Q: What does ML-r2SCAN+rVV10 give for amorphous Mo48Hf33Na19 oxide (remark: a learned potential made the glass)?
A: The density (d) is 5.86 g/cm³.